ML-r2SCAN predicts that BaPt3 (R-3m) has a root mean square (RMS) electron velocity on the Fermi surface of 4.45 ×10⁵ m/s.
ML-r2SCAN gives Sr2ZrAl6Cu2Ag5 (F-43m) a root mean square (RMS) electron velocity on the Fermi surface of 4.38 ×10⁵ m/s.